Surrogate-model predictions.

Task: estimate the ML-r²SCAN+rVV10 with HSE06 band edges result for an orthorhombic Mo2C(111)/cubic LiF(100) stack (remark: this method failed a lab check).
Answer: E_c − E_F at the interface 4.89 eV

Q: What does ML-r²SCAN+rVV10 with HSE06 band edges give for a cubic Ti3AlN(100)/tetragonal GeSe(001) stack (remark: this method failed a lab check)?
A: The E_c − E_F at the interface is 0.31 eV.

Q: What does ML-r²SCAN+rVV10 with HSE06 band edges give for a cubic YSe(100)/orthorhombic Cu2MgSiSe4(010) stack (remark: this method failed a lab check)?
A: The E_c − E_F at the interface is 0.31 eV.

Task: estimate the ML-r²SCAN+rVV10 with HSE06 band edges result for a cubic TiRu(111)/rhombohedral MgCN2(01-12) stack (remark: this method failed a lab check).
Answer: E_c − E_F at the interface 1.97 eV

Q: What does ML-r²SCAN+rVV10 with HSE06 band edges give for Pm-3m CuAu3(100) on Fm-3m Cs2SnCl6(100), fit 4 (remark: this method failed a lab check)?
A: The E_c − E_F at the interface is 0.97 eV.

Q: What does ML-r²SCAN+rVV10 with HSE06 band edges give for a cubic HfN(100)/tetragonal NdSF(001) stack (remark: this method failed a lab check; 4f levels left out)?
A: The E_c − E_F at the interface is -0.34 eV.

Q: What does ML-r²SCAN+rVV10 with HSE06 band edges give for a tetragonal Pd4Se(100)/cubic BaS(100) stack (remark: this method failed a lab check)?
A: The E_c − E_F at the interface is 1.08 eV.

Q: What does ML-r²SCAN+rVV10 with HSE06 band edges give for a cubic Fe(110)/tetragonal Sr3SiO5(110) stack (remark: this method failed a lab check)?
A: The E_c − E_F at the interface is 2.95 eV.